Estimates, from a fitted model

# ML-estimated Debye characteristic temperature [kelvins]; ML-estimated mean atomic volume [Å³]
Sc₂H₃Ru₂C₂O₇: 352, 12.53
GdCu6MoO6: 301, 12.65
Ba₂P₆Rh₇: 315, 17.95
hexagonal Ni₄YCa (P6/mmm): 345, 15.74
GaW₆Pd₆: 323, 15.03
LaBaAgTe3: 169, 33.6
HfGeRu: 348, 16.21
Ba3SrSn2O6 (P-3m1): 252, 19.84
Y4As3: 289, 24.4
Au₆Li₄S₅: 168, 19.02
FeTe₀.₆₉S₀.₃₁: 215, 19.60
GdY₃: 211, 32.6
SbW2BrO7: 249, 15.62
Bi₂FeSr: 173, 27.8
Co₅.₄Ni₀.₆Mo₆C: 463, 12.41
CdSiN2 (I-42d): 552, 11.72
NiSi₂P: 538, 14.87
Sr₃IO₄: 305, 18.60
Cu0.29Ru0.71: 452, 13.22
RhZrS: 339, 16.07
H₄I₂ClO₂: 153, 18.29
Co₅Al₂Mn: 461, 11.83
Cr₀.₉₉₈Co₀.₀₀₂O₂: 729, 9.46
Fe₂In₃P₅: 313, 18.77